Machine-learning estimates, not calculations

| Compound | Symmetry | System | Theory | Remark | Result |
|---|---|---|---|---|---|
| zinc-blende ZnS | - | Si on S's site next to interstitial C | ML-HSE06 | shallow levels aren't counted | location of ε(+2/+1) above the valence band edge 0.64 eV |
| α-Al2O3 | - | single Al vacancy as a nearest neighbour of P at a site normally held by O | surrogate HSE06 | shallow levels aren't counted | transition level above valence band (0/-1) 3.18 eV |
| SiGe, ordered as zinc blende (the real alloy is random) | - | Mg_Si-F_i pair | surrogate HSE06 | shallow levels aren't counted | thermodynamic charge transition level (0/-1) from the valence band 0.21 eV |
| hexagonal La2O3 | - | B on La's site next to Y on La's site | ML-estimated HSE06 | shallow levels aren't counted | +2/+1 level relative to the VBM 0.59 eV |
| monoclinic ZrO2 | - | substitutional Al on the Zr site with the As-on-O substitution as its nearest neighbour | ML-predicted HSE06 | shallow levels aren't counted | +6/+4 level relative to the VBM 0.9 eV |
| ferroelectric orthorhombic HfO2 | - | Ag on the Hf sublattice with an extra H atom between lattice sites as its nearest neighbour | ML-estimated HSE06 | shallow levels aren't counted | -2/-4 level relative to the VBM 4.63 eV |
| 4H-SiC | - | Bi_C-Sc_Si pair | ML-predicted HSE06 | shallow levels aren't counted | ε(0/-2) referenced to the valence band edge 3.04 eV |
| anatase TiO2 | - | C occupying one Ti site and the Ti_i defect side by side | ML-predicted HSE06 | shallow levels aren't counted | transition level above valence band (+3/+2) 2.98 eV |
| orthorhombic Si2N2O | - | P on the Si sublattice directly beside the La-on-Si substitution | ML-estimated HSE06 | shallow levels aren't counted | thermodynamic charge transition level (+1/0) from the valence band 1.03 eV |
| w-AlN | - | nearest-neighbor pair of a N_i interstitial and Zn at an Al site | ML-predicted HSE06 | shallow levels aren't counted | ε(-2/-4) − E_V 5.42 eV |
| silicon | - | interstitial Cr atom and a single Cu interstitial side by side | estimated HSE06 | shallow levels aren't counted | +1/0 ionization level above the VBM 1.07 eV |
| cubic GaAs | - | single Cr interstitial next to an extra F atom between lattice sites | estimated HSE06 | shallow levels aren't counted | ε(+1/0) referenced to the valence band edge 0.45 eV |
| cubic BAs | F-43m | niobium substituting for boron next to a carbon atom at an interstitial site | estimated HSE06 | shallow levels aren't counted | ε(+2/+1) − E_V 0.48 eV |
| MgO | Fm-3m | first-neighbour pair formed by one Cu atom in an interstitial position and the C-on-O substitution | ML-predicted HSE06 | shallow levels aren't counted | +6/+5 charge-state transition energy above the VBM 0.73 eV |
| wurtzite ZnO | P63mc | Na on Zn's site next to Sb on Zn's site | estimated HSE06 | shallow levels aren't counted | +1/0 level relative to the VBM 2.13 eV |
| cubic Y2O3 | Ia-3 | complex formed by Sb incorporated on the Y sublattice and an interstitial vanadium atom | estimated HSE | shallow levels aren't counted | trap level Et − Ev (-/2-) 4.87 eV |